Surrogate-model predictions for known or invented materials (not simulated directly).

We ran ML-r2SCAN on ZrO2 with a largely disordered NiTa overlayer (remark: a learned potential made the glass) and found that its unrelaxed work of separation is 3.77 J m-2.

When CuTi on amorphous HfO2 with 7 O/nm² between them is calculated with ML-r2SCAN (remark: a learned potential made the glass), the unrelaxed work of separation is 3.84 J m-2.

When ZrO2 with a crystalline Mo3ScN4 overlayer is calculated with ML-r2SCAN (remark: a learned potential made the glass), the unrelaxed work of separation is 2.30 J m-2.

We ran ML-r2SCAN on crystalline Pb3MoC4 on amorphous Al2O3 with 2 O/nm² between them (remark: a learned potential made the glass) and found that its unrelaxed work of separation is 1.52 J m-2.

We ran ML-r2SCAN on HfO2 with an AlCd overlayer, interfacial oxygen 7 nm⁻² (remark: a learned potential made the glass) and found that its unrelaxed work of separation is 3.93 J m-2.

We ran ML-r2SCAN on Al2O3 with a crystalline Hf3AlN4 overlayer, interfacial oxygen 7 nm⁻² (remark: a learned potential made the glass) and found that its unrelaxed work of separation is 4.74 J m-2.

When ZrO2 with a FeNb overlayer is calculated with ML-r2SCAN (remark: a learned potential made the glass), the unrelaxed work of separation is 3.20 J m-2.

We ran ML-r2SCAN on HfSiO4 with a crystalline PdMo overlayer, interfacial oxygen 7 nm⁻² (remark: a learned potential made the glass) and found that its unrelaxed work of separation is 1.30 J m-2.